ML estimates for real and hypothetical materials (not first-principles results)

At the ML-hybrid DFT (HSE06) level, a hydrogen-site vacancy in C₅H₆N₂O₄ in C2/c, no. 15 (remark: further charges may be stable) shows a transition level ε(0/-) measured from the VBM of 2.53 eV.